A fitted model's guesses for known or invented materials (not calculations).

We ran ML-r²SCAN shifted to the HSE06 gap on ScGa2N3 (space group #31) and found that its refractive index at 589 nm (along c) is 2.4.

We ran ML-DFT-r2SCAN on Rb5Au6 (space group #123) and found that its volume is 33 Å³ per atom.

We ran ML-r²SCAN shifted to the HSE06 gap on C13H10ClN3OS (space group P-1) and found that its efficiency of an ideal solar cell 0.5 μm thick by direct absorption is 1 %.

When KSr(BF4)3 (space group #33) is calculated with ML-DFT-r2SCAN, the highest phonon frequency is 1223 cm-1.

We ran ML-DFT-r2SCAN on Au8IrSn2 (space group R3m) and found that its permittivity at 633 nm (ε1) is -10.

We ran ML-DFT-r2SCAN on CaYB12 (space group #225) and found that its interband ε2 (1.5 eV) is 0.8.

We ran ML-DFT-r2SCAN on MgSeO4 (space group Cmcm) and found that its hole Frohlich coupling is 5.

We ran ML-DFT-r2SCAN on NbRu2Mo3 (space group #65) and found that its elastic constant (C11) is 423 GPa.

When Mn5Zn3Pd5Rh5Au2 (space group #83) is calculated with ML-DFT-r2SCAN, the hydrostatic bulk modulus is 170 GPa.

We ran ML-DFT-r2SCAN on Ga2SiSe (space group I-42d) and found that its ionic permittivity is 3.1.

When Mg5CuZn4 (space group #123) is calculated with ML-DFT-r2SCAN, the states at the Fermi level is 0.29 per eV per atom.

When MgZr4O10 (space group #1) is calculated with ML-DFT-r2SCAN, the hole polaron mass is 8 m_e.